Machine-learning estimates, not calculations

According to ML-estimated r2SCAN+rVV10, Fm-3m LuS(100) on P-421m BaSe3(001) (remark: this method failed a lab check: work of separation) has a work of separation of 1.87 J/m². At the ML-estimated r2SCAN+rVV10 level, Ti(0001) on Ti-ended Ti5Si3(0001) (Mn5Si3 structure) (remark: this method has passed no lab check, and failed one on pairs that react) shows a work of separation of 3.98 J/m². According to ML-estimated r2SCAN+rVV10, I41md NbP(101) on P-3m1 Ba5Ta4O15(0001) (remark: this method failed a lab check: work of separation) has a work of separation of 0.36 J/m². According to ML-estimated r2SCAN+rVV10, P63/mmc TaS2(0001) on Fm-3m RbCl(100) (remark: this method failed a lab check: work of separation) has a work of separation of 0.25 J/m².